Output of a DFT surrogate for known or invented materials (not first-principles results).

ML-r²SCAN+rVV10 with HSE06 band edges run on β-NaFeO2-type MgSiN2(100) covered by Cr(110) finished: barrier height Φ_Bn = 2.78 eV
ML-r²SCAN+rVV10 with HSE06 band edges run on fluorite-type BaF2(110) covered by Ir(001) finished: barrier height Φ_Bn = 4.33 eV
ML-r²SCAN+rVV10 with HSE06 band edges run on Cu(001) on Hf-ended SrHfO3(101) (orthorhombic perovskite structure) finished: barrier height Φ_Bn = 2.47 eV
ML-r²SCAN+rVV10 with HSE06 band edges run on Ti-terminated orthorhombic perovskite-type CaTiO3(010) covered by Ni(001) finished: barrier height Φ_Bn = 0.57 eV